Compound	Space group	Theory	Compression modulus [GPa]
AlCo5S6	P1, triclinic	ML-r2SCAN	70
Ag12Al3Ge4	Pmn21	ML-r2SCAN	94